Within ML-r2SCAN, V2CuSb3 (No. 115) is found to have a permittivity at 633 nm (ε2) of 21.5.

Zr4Sc2Ir5Rh5 (No. 8) was studied in ML-r2SCAN, where its permittivity at 633 nm (ε2) equals 25.6.

Ca2Hf2Sc4MoC8 (No. 99) was studied in ML-r2SCAN, where its permittivity at 633 nm (ε2) equals 12.0.

ZrNb2Si2 (No. 127) was studied in ML-r2SCAN, where its permittivity at 633 nm (ε2) equals 22.3.

Within ML-r2SCAN, CuAu6In (No. 38) is found to have a permittivity at 633 nm (ε2) of 6.5.

SbSe (No. 225) was studied in ML-r²SCAN+rVV10, where its permittivity at 633 nm (ε2) equals 15.6.

Within ML-r2SCAN, V2NiCu (No. 123) is found to have a permittivity at 633 nm (ε2) of 22.6.

Within ML-r2SCAN, BeZnFe6N2 (No. 12) is found to have a permittivity at 633 nm (ε2) of 18.1.

Within ML-r2SCAN, Ca2BaNi4Ga3 (No. 115) is found to have a permittivity at 633 nm (ε2) of 14.2.

Within ML-r2SCAN, Zn6Ag3B4Rh2Au (No. 166) is found to have a permittivity at 633 nm (ε2) of 17.5.

Within ML-r2SCAN, Ca5Tb4Ge10 (No. 38) is found to have a permittivity at 633 nm (ε2) of 14.6.

Within ML-r2SCAN, HfVP (No. 62) is found to have a permittivity at 633 nm (ε2) of 22.3.

Sc6FeS2 (No. 189) was studied in ML-r2SCAN, where its permittivity at 633 nm (ε2) equals 16.0.

Within ML-r²SCAN+rVV10, Ba7In3Cu2Bi8 (No. 73) is found to have a permittivity at 633 nm (ε2) of 14.0.

Y2ZnIrAl (No. 44) was studied in ML-r2SCAN, where its permittivity at 633 nm (ε2) equals 13.8.

Within ML-r2SCAN, CaSc2Ga6 (P4/mmm) is found to have a permittivity at 633 nm (ε2) of 30.7.

Within ML-r2SCAN, Sm2RhGa3 (No. 194) is found to have a permittivity at 633 nm (ε2) of 22.3.

Ca2Au2P3 (No. 12) was studied in ML-r2SCAN, where its permittivity at 633 nm (ε2) equals 10.9.

Ti10Mn3Pd11Au2 (Cmcm) was studied in ML-r2SCAN, where its permittivity at 633 nm (ε2) equals 21.0.

BaY3ZnNiIr2Rh (No. 6) was studied in ML-r2SCAN, where its permittivity at 633 nm (ε2) equals 19.6.

Within ML-r2SCAN, LaScCu2 (No. 166) is found to have a permittivity at 633 nm (ε2) of 14.7.

Sc2InGe (No. 65) was studied in ML-r2SCAN, where its permittivity at 633 nm (ε2) equals 18.5.

Within ML-r2SCAN, WRh2Pt (No. 40) is found to have a permittivity at 633 nm (ε2) of 40.2.

Within ML-r2SCAN, Sc3Ir4Ga (No. 150) is found to have a permittivity at 633 nm (ε2) of 20.6.

Y3Co2Cu (No. 123) was studied in ML-r2SCAN, where its permittivity at 633 nm (ε2) equals 15.8.

YRu2As2 (No. 139) was studied in ML-r2SCAN, where its permittivity at 633 nm (ε2) equals 15.5.

Within ML-r2SCAN, TiCuGa (No. 38) is found to have a permittivity at 633 nm (ε2) of 18.5.

V2Ru3Pd3 (No. 47) was studied in ML-r2SCAN, where its permittivity at 633 nm (ε2) equals 48.9.

Y3Ag8 (Immm) was studied in ML-r2SCAN, where its permittivity at 633 nm (ε2) equals 11.5.

Within ML-r2SCAN, Y5Sn2Ge2 (No. 64) is found to have a permittivity at 633 nm (ε2) of 14.0.

Within ML-r2SCAN, SiPdSb (No. 216) is found to have a permittivity at 633 nm (ε2) of 19.3.

Within ML-r2SCAN, TiCo3 (No. 123) is found to have a permittivity at 633 nm (ε2) of 37.4.